ML-DFT (r2SCAN) predicts that tetragonal Sr2IrZn7 in P-4m2 has an E_coh (SOC) of 2.3 eV/atom. ML-DFT (r2SCAN) predicts that cubic Ag4(SeO4)Te in P213 has a longitudinal sound velocity of 3.1 km/s. ML-DFT (r2SCAN) gives rhombohedral Ag2GeWO6 in R3 a conduction-band polaron binding energy of 115 meV. ML-r²SCAN+rVV10 shifted to the HSE06 gap predicts that monoclinic C11H8N2S in P21 has a long-wavelength refractive index of 1.9. ML-r²SCAN+rVV10 predicts that LiMoTe3 in P4/mmm has an energy of the lowest non-ferromagnetic order relative to the ferromagnetic state of -6 meV per magnetic atom. ML-r²SCAN+rVV10 gives orthorhombic ScInSBr2 in Pnnm a splitting of the top two valence bands of 0.21 eV. ML-DFT (r2SCAN) gives monoclinic BaPt2BiPb in P21/m a D(EF) of 0.46 per eV per atom. ML-DFT (r2SCAN) gives Cu2BIr2W in P6/mmm a L* (CIELAB colour) of 80. ML-DFT (r2SCAN) gives CaMg3Co11P8 in I4/mmm an absorption cross section per unit volume of a small sphere in water from 400 to 700 nm of 18 μm²/μm³. ML-r²SCAN + spin-orbit coupling predicts that triclinic C4H12F2Ga2As2O8Hf2 in P-1 has a r2SCAN gap with SOC of 4.9 eV. ML-r²SCAN+rVV10 gives monoclinic Rb3Ce2GeS6 in C2/m a largest sphere-integrated spin magnetic moment of 0.6 μ_B. ML-DFT (r2SCAN) gives an orthorhombic Ho3FeO(130) slab in Cmcm an isotropic surface stress f (tensile positive) of 0.9 N/m. ML-DFT (r2SCAN) gives tetragonal Cd3Ag5 in P4/mmm a D(EF) of 0.26 per eV per atom. ML-DFT (r2SCAN) predicts that tetragonal CeCo4Sn8 in I4/mmm has a Poisson ratio (ν) of 0.26. ML-DFT (r2SCAN) predicts that orthorhombic CaSm12Zn5 in Immm has an interband contribution to ε2 at 1 eV of 41. ML-r²SCAN+rVV10 gives monoclinic SnC2N6H12F6 in C2/m an ωLO,max at Γ of 3778 cm-1.